Compound  Space group  Method  Poisson ratio (ν)
AlNbO4  I-4  ML-r2SCAN+rVV10  0.172
SrPoInGa  C2/m  ML-DFT (r2SCAN)  0.265